Sb4Se3 (space group R-3m)
functional: ML-r2SCAN+rVV10
free-carrier plasma frequency: 0.99 eV

SrAu2Sb2 (space group P4/nmm)
functional: ML-r2SCAN+rVV10
free-carrier plasma frequency: 4.27 eV

Ti (space group P6_3/mmc), isolated Cu solute atom
functional: ML-r2SCAN meta-GGA
solution energy E_sol (elemental solute reference): 0.38 eV

IrSi on a Ge(110) substrate
functional: ML-r2SCAN with HSE06 band edges
remark: this method failed a lab check
Schottky barrier height for electrons: 0.62 eV